Properties predicted by machine learning for real and hypothetical materials.

With an ML model of an optimally tuned hybrid with spin-orbit coupling, we obtain for Ra2Mg(BO3)2 in R-3m an estimated electronic band gap of 7.5 eV.
Calculations on tetragonal FePt (101)/tetragonal Bi₂OS₂ (001) with ML-r2SCAN+rVV10 with HSE06 band edges (remark: this method failed a lab check) yield a φ_Bn of -0.4 eV.
With ML-r2SCAN, we obtain for AuW on amorphous SiO2 (remark: a learned potential made the glass; this method failed a lab check) an effective work function of 4.4 eV.
Calculations on amorphous Nb62Ti22La16 oxide with ML-r2SCAN+rVV10 (remark: a learned potential made the glass) yield an E-modulus of 81 GPa.